Crystal & Space group & Theory & Result \\
\hline
Nb$_{4}$Mn$_{2}$In$_{3}$C$_{3}$ & C2/c, no. 15 & ML-DFT (r2SCAN) & plasma energy ħω_p 2.40 eV \\
Ta$_{3}$W$_{2}$SiB$_{2}$ & P2/c, no. 13 & ML-DFT (r2SCAN) & plasma energy ħω_p 3.73 eV \\
MgTa$_{15}$Nb$_{3}$N$_{13}$ & P2/m, no. 10 & ML-DFT (r2SCAN) & r2SCAN plasma frequency 3.54 eV \\
ScAu$_{3}$Al & R3m, no. 160 & ML-DFT (r2SCAN) & plasma energy ħω_p 4.86 eV \\
TaMnCo$_{2}$Sb$_{2}$ & I$\bar{4}$2d, no. 122 & ML-DFT (r2SCAN) & plasma energy ħω_p 2.16 eV \\
YPd$_{4}$Pt & Cmmm, no. 65 & ML-DFT (r2SCAN) & plasma energy ħω_p 4.61 eV \\
ZnAg$_{3}$Mo$_{3}$W$_{3}$Au$_{6}$ & P2$_{1}$/m, no. 11 & ML-DFT (r2SCAN) & plasma energy ħω_p 4.12 eV \\
Ti3Fe2Ag & P4/mmm & ML-DFT (r2SCAN) & plasma energy ħω_p 3.89 eV \\
BaRhAl$_{2}$ & Cmcm, no. 63 & ML-DFT (r2SCAN) & plasma energy ħω_p 3.88 eV \\
Sc6TeSe3 & P21/m & ML-r2SCAN+rVV10 & plasma energy ħω_p 1.54 eV \\
LaCu$_{6}$Ge$_{3}$Si & P$\bar{6}$m2, no. 187 & ML-r2SCAN, from the Fermi surface & mean free-carrier plasma frequency ω$_{pl}$ 4.32 eV \\
SmRh2B2C & I4/mmm & ML-DFT (r2SCAN) & plasma energy ħω_p 4.71 eV \\